cubic In$_2$Y$_6$P in No. 225
functional: ML-r2SCAN
B$_0$: 57 GPa

Er5Ga3 on CdS(10-10)
functional: ML-r2SCAN
specific interface energy γ$_i$: -2.45 J m⁻²

amorphous Se-Sb (36 at.% Sb, balance Se)
functional: ML-HSE06
remark: a learned potential made the glass
estimated band gap excluding tail states: 1.59 eV

Li5Ta3Re2O10 in P-1
functional: ML-r2SCAN
high-frequency relative permittivity: 7.64

orthorhombic ordered SnSe$_{0.2}$S$_{0.8}$ in No. 36, F$_{\mathrm{Se}}$, in the growth that favours it most
functional: ML-r2SCAN+rVV10 with HSE06 band edges
remark: further charges may be stable
formation energy for E$_F$ in the middle of the band gap: 0.92 eV

hexagonal BeY$_2$Ge$_3$ in No. 191
functional: ML-r2SCAN
formation energy from the elements: -0.68 eV/atom

Mo2ZnF8 in P21/c
functional: ML-r2SCAN
high-frequency relative permittivity: 2.58

BaCl$_2$(100) (Pnma) on top of Ta$_3$N$_5$(001) (Cmcm)
functional: ML-r2SCAN+rVV10
remark: this method failed a lab check
work of separation W$_{sep}$: 0.63 J m⁻²

triclinic W$_2$Y$_2$O$_9$ in No. 2
functional: ML-r2SCAN
B$_0$: 124 GPa

hexagonal MoS$_2$ in No. 194, Mn$_{\mathrm{Mo}}$
functional: an ML model of the study of a defect (r2SCAN+rVV10, against HSE06's band edges)
remark: further charges may be stable
defect formation energy at mid-gap under the most favorable growth conditions: 1.69 eV

orthorhombic Cu$_2$AsPS$_4$ in No. 31
functional: ML-r2SCAN
formation energy from the elements: -0.27 eV/atom

monoclinic NbFeP$_4$Pd (0 0 1) in No. 5
functional: ML-RPBE
ΔE_HCOO* (RPBE): -0.86 eV

monoclinic MnNa$_2$Se$_2$S in No. 12
functional: ML-r2SCAN
electronic dielectric permittivity ε$_{el}$ (r2SCAN meta-GGA): 9.7

TaZnCN in P3m1, (10-12) surface, from the bulk band edges
functional: ML-HSE06
ionization potential: 4.71 eV

film of BaTiO$_3$(11$\bar{2}$0) (R3m) on BaTiO$_3$(010) (Amm2), fit 2
functional: ML-r2SCAN+rVV10 with HSE06 band edges
valence band lineup (film measured from the substrate): -0.06 eV

Na2KPaSe4 in Pban
functional: ML-r2SCAN
estimated band gap: 1.46 eV

triclinic GaLi$_7$Ba$_7$P$_3$N$_{13}$ (1 0 $\bar{1}$) in No. 2, from the bulk band edges
functional: ML-r2SCAN
ionization potential: 1.87 eV

amorphous boron tellurium oxide (Te/(B+Te) = 0.38)
functional: ML-r2SCAN+rVV10
remark: a learned potential made the glass
tensile modulus: 43.5 GPa

amorphous Ta36Ge34Mg30 oxynitride with 7% N
functional: ML-r2SCAN
remark: a learned potential made the glass
estimated bandgap energy with band tails included: 3.44 eV

orthorhombic Sr$_6$Sc$_8$Si$_2$Bi$_{14}$P$_3$ in No. 44
functional: ML-HSE06
estimated band gap: 0.00 eV

monoclinic HfLaSbO$_6$ in No. 5
functional: ML-r2SCAN+rVV10
hole effective mass: 5.5 mₑ

P-6m2 NbN(10-10) on P42/mnm SnO2(110)
functional: ML-r2SCAN+rVV10 with HSE06 band edges
remark: this method failed a lab check
barrier height Φ$_{Bn}$: -0.05 eV

orthorhombic BiAsS$_3$ (0 0 1) in No. 62, from the bulk band edges
functional: ML-HSE06
ionization potential: 5.93 eV

orthorhombic Mn$_2$GaSi$_2$SnIr$_2$Rh (1 0 0) in No. 65
functional: ML-r2SCAN
E$_{surf}$: 1.23 J m⁻²